ML-r2SCAN gives Zr<sub>2</sub>ScCo<sub>4</sub>PdSe<sub>9</sub> (P4mm) a bulk resistivity at room temperature of 105 uOhm cm.
ML-r2SCAN predicts that Y<sub>2</sub>Ag<sub>2</sub>In (P4/mbm) has a bulk resistivity at room temperature of 48 uOhm cm.
ML-r2SCAN predicts that Ta<sub>4</sub>Ge<sub>5</sub> (P6<sub>3</sub>mc) has a bulk resistivity at room temperature of 85 uOhm cm.
ML-r2SCAN predicts that Mg<sub>2</sub>TiNi<sub>5</sub>B<sub>2</sub> (P4/mbm) has a bulk resistivity at room temperature of 27.1 uOhm cm.
ML-r2SCAN predicts that BaSc<sub>2</sub>Si<sub>2</sub> (I4/mmm) has a bulk resistivity at room temperature of 69 uOhm cm.
ML-r2SCAN predicts that CeSm<sub>6</sub>Sc<sub>4</sub>GeS<sub>11</sub> (Fm-3m) has a bulk resistivity at room temperature of 34.4 uOhm cm.
ML-r2SCAN gives La<sub>5</sub>C<sub>2</sub>Rh<sub>6</sub> (C2/m) a bulk resistivity at room temperature of 73 uOhm cm.
ML-r2SCAN predicts that FeNi<sub>2</sub>Cu (Pmmn) has a bulk resistivity at room temperature of 3.44 uOhm cm.
ML-r2SCAN predicts that La<sub>7</sub>Rh<sub>3</sub> (P6<sub>3</sub>mc) has a bulk resistivity at room temperature of 327 uOhm cm.
ML-r2SCAN predicts that Gd<sub>2</sub>Er<sub>3</sub>Se<sub>6</sub> (P-1) has a bulk resistivity at room temperature of 50 uOhm cm.
ML-r2SCAN predicts that TiNiIr (P6/mmm) has a bulk resistivity at room temperature of 25.6 uOhm cm.
ML-PBEsol gives TmHg<sub>2</sub> (P6/mmm) a bulk resistivity at room temperature of 27.6 uOhm cm.
ML-r2SCAN predicts that Ti<sub>2</sub>RuAl (P4/mmm) has a bulk resistivity at room temperature of 35.9 uOhm cm.
ML-r2SCAN predicts that La<sub>3</sub>AlCo<sub>4</sub>BC<sub>3</sub> (Pnma) has a bulk resistivity at room temperature of 97 uOhm cm.
ML-PBEsol predicts that TiTa<sub>2</sub>Si<sub>2</sub> (P4/mbm) has a bulk resistivity at room temperature of 27.1 uOhm cm.
ML-r2SCAN gives Mg<sub>3</sub>Hf<sub>4</sub>N<sub>7</sub> (R3) a bulk resistivity at room temperature of 32.0 uOhm cm.